Properties predicted by machine learning for possibly hypothetical materials

ML-DFT (r2SCAN) run on CuS2/AlGaSb2(110) interface finished: interface energy = -0.46 J m⁻²
ML-DFT (r2SCAN) run on VPt/ZnSe(001) interface finished: interface energy = 1.18 J m⁻²